Estimated by a model fitted to DFT

crystal & case & method & pair binding energy (energy cost of separating the pair) for neutral pair from neutral constituents [eV] \\
\hline
m-HfO2 & Ta-for-Hf substitution adjacent to a Re-for-Hf substitution & ML-estimated DFT-HSE06 & 0.22 \\